Calculated results with some random noise added

4H-SiC, Al_Si-V_C pair by approximate HSE06 => transition level below conduction band (0/-1) 0.62 eV